Surrogate-model predictions for known or invented materials (not simulated directly):

1. SrNi2P2 (space group I4/mmm): ML-DFT (PBEsol) bulk resistivity at room temperature 26 uOhm cm